According to ML-HSE06 + spin-orbit coupling, the junction between In0.5625Ga0.4375As and AlAs0.5Sb0.5 on a (001) In0.5Al0.5As0.0625P0.9375 substrate (remark: this method failed a lab check) has a CBM of AlAs0.5Sb0.5 relative to In0.5625Ga0.4375As of 0.54 eV.
At the ML-DFT-HSE06 level, YGa31O48 (yttrium gallium oxide) in P1, triclinic shows a high-frequency dielectric constant of 3.76.
At the ML-HSE06 + spin-orbit coupling level, the junction between In0.4375Ga0.5625As0.6875P0.3125 and In0.1875Al0.3125Ga0.5P on a (110) GaAs substrate (remark: this method failed a lab check) shows a VBM of In0.4375Ga0.5625As0.6875P0.3125 relative to In0.1875Al0.3125Ga0.5P of 0.59 eV.
At the ML-DFT-r2SCAN level, Li6Si2Sn2O9 in Amm2, orthorhombic shows an effective mass of electrons of 0.84 m0.
According to ML-DFT-HSE06, Sr3Sc2Ta2Mo3O20 in C2/c, monoclinic has a ΔH_f of -2.81 eV atom⁻¹.
At the ML-r²SCAN with HSE06 band edges level, a Sc3RuC4 contact to 3C-SiC(110) (remark: this method failed a lab check) shows an n-type Schottky barrier of 0.46 eV.
According to ML-DFT-r2SCAN, Si-Na-Te glass (30 at.% Na and 27 at.% Te, balance Si) (remark: a learned potential made the glass) has a dielectric constant κ (static) of 13.0.
According to ML-r²SCAN+rVV10, PdAsS in P213 has a shear modulus of 43.0 GPa.